# Neural-network predictions for materials that may not exist (not calculations)

We ran an ML model of the study of a defect (r²SCAN+rVV10, against HSE06's band edges, with one trapped carrier's self-interaction removed) on B replacing C ($\mathrm{B_{C}}$) in PtSi$_{3}$C$_{4}$ in P6$_{3}$mc (remark: further charges may be stable) and found that its defect formation energy for a midgap Fermi level, minimized over the allowed atomic chemical potentials is 1.21 eV. We ran ML-r²SCAN with HSE06 band edges on F replacing O ($\mathrm{F_{O}}$) in TaAl$_{3}$Ca$_{3}$Si$_{2}$O$_{14}$ in P321 (in the growth limit that most favours this defect) (remark: further charges may be stable) and found that its defect formation energy with E$_{F}$ halfway between the VBM and CBM is -0.27 eV. We ran an ML model of the study of a defect (r²SCAN, against HSE06's band edges) on Fe replacing Al ($\mathrm{Fe_{Al}}$) in Ta$_{3}$AlN$_{6}$ in I4$_{1}$/amd (remark: further charges may be stable) and found that its defect formation energy for a midgap Fermi level, minimized over the allowed atomic chemical potentials is 0.64 eV. When Pu replacing Mg ($\mathrm{Pu_{Mg}}$) in Mg$_{2}$BrCl$_{3}$ in R$\bar{3}$m (in the growth limit that most favours this defect) is calculated with ML-r²SCAN+rVV10 with HSE06 band edges (remark: further charges may be stable), the defect formation energy with E$_{F}$ halfway between the VBM and CBM is 0.54 eV.